Estimates only: a machine-learned model predicted what each named method would give, and no value below is a calculation or measurement. Some random noise has been added.

With the ML-predicted r2SCAN functional, the best-site segregation energy (interface minus semiconductor interior) for N on a host lattice site at the interface of Ir (fcc) on Si(111) (remark: an idealized interface) works out to -2.5 eV.
If ML-predicted r2SCAN is used for the RuAl(110)/CaF2(110) (fluorite structure) stack with 2.4e14 atoms/cm² of N between the layers (remark: not checked against measurements), the resulting relaxed separation energy per unit area is 0.4 J/m².
The full dissociation energy (cost of separating the cluster into a vacancy and individual dopants, all neutral) obtained with ML-predicted HSE06 for the Mg3V complex in Ge (Fd-3m) is 3.3 eV.
In the case of interstitial Hf at the boundary between SiGe(001) and a film of Yb3Si5 (AlB2 type with ordered vacancies) (remark: an idealized interface), the dopant segregation energy from ML-predicted r2SCAN is about -1.4 eV.
The ML-predicted r2SCAN data give the dopant segregation energy (best interface site relative to the semiconductor interior, negative if the interface is preferred) for the NiAs2/Si(001) interface with the In_Si substitutional defect (remark: an idealized interface) as -1.17 eV.
ML-predicted HSE06 puts the neutral complex binding energy for the nearest-neighbour configuration of Ni occupying one Ca site and H occupying one F site in CaF2 at 5.5 eV.
Result for the interface between Ru(0001) and Zr-ended CaZrO3(010) (orthorhombic perovskite structure) containing O at an areal density of 13.5 nm^-2 (remark: this method failed a lab check: a work of adhesion's change between two substrates), ML-predicted r2SCAN+rVV10 level, relaxed interfacial work of separation: about 0.88 J/m².
In the ML-predicted r2SCAN description of Au(001) on HfGeO4(001) (scheelite structure) with B at 2/3 monolayer coverage where the two meet (remark: not checked against measurements), the relaxed separation work (lower of the values for leaving the impurity on the film or on the substrate) is 0.8 J/m2.
With the ML-predicted r2SCAN functional, the relaxed film-substrate work of separation for Y(0001)/β-YF3-type YF3(010) with 1.3e15 C atoms per square centimetre between film and substrate (remark: not checked against measurements) works out to about 1.13 J/m2.
This section concerns the interface between Mg(0001) and TiC(001) (rock salt structure) containing Cl at a coverage of 1/2 ML (remark: not checked against measurements), whose work of separation in ML-predicted r2SCAN is 0.71 J/m².
Modelling amorphous La0.8Si0.2O1.6 on Si(001) with an interstitial Co atom at the interface (remark: an idealized interface; a learned potential made the glass) with ML-predicted r2SCAN, one finds that the bulk-to-interface segregation energy is -0.7 eV.
As for a single Na interstitial where Ir meets SiGe(110) (remark: an idealized interface), the segregation energy (negative when the best interface site is more stable than a site inside the semiconductor) with ML-predicted r2SCAN comes out at -1.7 eV.
The ML-predicted HSE06 number for the pair binding energy (energy of the isolated neutral defects minus that of the neutral pair) of the As-on-Ti substitution in the first coordination shell of a single Co interstitial in TiO2 (I41/amd) is 0.6 eV.
In this work, the minimum segregation energy (interface minus semiconductor interior, at the most favourable site) for substitutional Te at the junction of NiGa and Si(001) (remark: an idealized interface) at the ML-predicted r2SCAN level is -1.7 eV.
